ML-HSE06 predicts that the N(O) defect in Ba₁₉Ag₃As₁₀O₄₂ in P2, no. 3 (remark: further charges may be stable) has an ε(0/1-) − E_v of 0.71 eV.